{"formula": "a-Mg–Si–Te (17 at.% Mg, 22 at.% Si and 61 at.% Te)", "xc": "ML-DFT (r2SCAN)", "remark": "a learned potential made the glass", "dielectric constant κ (static)": 11.8}
{"formula": "amorphous Zr64Hf24Al12 oxide", "xc": "ML-DFT (r2SCAN)", "remark": "a learned potential made the glass", "dielectric constant κ (static)": 21.1}
{"formula": "amorphous tellurium hafnium oxide (Hf/(Te+Hf) = 0.13)", "xc": "ML-DFT (r2SCAN)", "remark": "a learned potential made the glass", "dielectric constant κ (static)": 20.8}
{"formula": "amorphous Nb59Ti34Ni7 oxide", "xc": "ML-DFT (r2SCAN)", "remark": "a learned potential made the glass", "dielectric constant κ (static)": 26.1}